Surrogate-model predictions

ML-predicted HSE06 gives the Al_B substitutional defect in the first coordination shell of O at an interstitial site in cubic BN (remark: shallow levels aren't counted) a 0/-2 level, VBM-referenced of 3.99 eV.

estimated HSE06 predicts that the Sn_Al-Cl_i complex in wurtzite AlN (remark: shallow levels aren't counted) has a +2/+1 level relative to the VBM of 2.41 eV.